Calculated results with some random noise added

4H-SiC, (C_i–Si_C) defect complex
functional: approximate HSE06
pair binding energy for Si_C^0 + C_i^0 → (Si_C-C_i)^0 (positive = bound): 1.39 eV

α-quartz GeO2 (space group P3_121), Zr_i migration, q=+4
functional: approximate r²SCAN
migration energy (E_m) parallel to [0 0 1]: 0.65 eV

h-BN, (V_N–V_B) defect complex
functional: approximate HSE06
remark: v_B can rearrange into a lower defect
pair binding energy for V_B^1- + V_N^0 → (V_B-V_N)^1- (positive = bound): 5.86 eV

bixbyite In2O3, (Zn_In–Hf_In) defect complex
functional: approximate HSE06
E(1+/0) - E_VBM: 0.14 eV